Within ML-r2SCAN+rVV10, non-crystalline C₁₀Si₉₀ (2.324 g/cc) (remark: a learned potential made the glass) is found to have a formation energy per atom of 0.28 eV per atom.
Within ML-r2SCAN+rVV10, non-crystalline Ta₂₅Si₅₈H₁₇ (at.%, 2.248 g/cc) (remark: a learned potential made the glass) is found to have a formation energy per atom of 0.10 eV per atom.
a-Co₇₅Ta₅Ge₅P₁₅ (at.%) was studied in ML-DFT-r2SCAN (remark: a learned potential made the glass), where its formation energy per atom equals -0.09 eV per atom.
Within ML-r2SCAN+rVV10, amorphous In47La31Si22 oxide (remark: a learned potential made the glass) is found to have a formation energy per atom of -2.71 eV per atom.
Within ML-r2SCAN+rVV10, non-crystalline PbO–Al₂O₃ (87 mol% PbO, 13 mol% Al₂O₃) (remark: a learned potential made the glass) is found to have a formation energy per atom of -1.70 eV per atom.
amorphous Ga63Mg37 oxide was studied in ML-r2SCAN+rVV10 (remark: a learned potential made the glass), where its formation energy per atom equals -2.30 eV per atom.
non-crystalline SiO₂–La₂O₃–MgO (61.2 mol% SiO₂, 17.6 mol% La₂O₃, 21.2 mol% MgO) was studied in ML-r2SCAN+rVV10 (remark: a learned potential made the glass), where its formation energy per atom equals -3.27 eV per atom.
Within ML-r2SCAN+rVV10, amorphous Si70Co22Zr8 oxynitride with 32% N (remark: a learned potential made the glass) is found to have a formation energy per atom of -2.17 eV per atom.
Within ML-r2SCAN+rVV10, non-crystalline Ge₃₈Sb₁₉Te₃₆Se₇ (at.%) (remark: a learned potential made the glass) is found to have a formation energy per atom of 0.06 eV per atom.
Within ML-r2SCAN+rVV10, non-crystalline C₇₅H₁₀Si₁₅ (1.862 g/cc) (remark: a learned potential made the glass) is found to have a formation energy per atom of 0.48 eV per atom.
Within ML-r2SCAN+rVV10, non-crystalline Sn₀.₅₆Si₀.₄₄O₁.₄₃N₀.₃₈ (remark: a learned potential made the glass) is found to have a formation energy per atom of -1.92 eV per atom.
amorphous Fe51H37N12 at 2.542 g/cm³ was studied in ML-r2SCAN+rVV10 (remark: a learned potential made the glass), where its formation energy per atom equals 0.23 eV per atom.
Within ML-r2SCAN+rVV10, non-crystalline Ga₂₇Ge₇Se₄₀S₂₆ (at.%) (remark: a learned potential made the glass) is found to have a formation energy per atom of -0.46 eV per atom.
Within ML-r2SCAN+rVV10, non-crystalline Ge₃₂Se₃₈S₃₀ (at.%) (remark: a learned potential made the glass) is found to have a formation energy per atom of -0.22 eV per atom.
non-crystalline Nb₂O₅-P₂O₅ (molar ratio 78:22) was studied in ML-r2SCAN+rVV10 (remark: a learned potential made the glass), where its formation energy per atom equals -2.73 eV per atom.
amorphous As53Hf32Ga15 oxide was studied in ML-r2SCAN+rVV10 (remark: a learned potential made the glass), where its formation energy per atom equals -2.35 eV per atom.